Estimated by a model fitted to DFT

[ML-r2SCAN+rVV10] bcc W(111) on top of CaSO4(001) (remark: this method failed a lab check: work of separation): work of separation = 0.65 J/m^2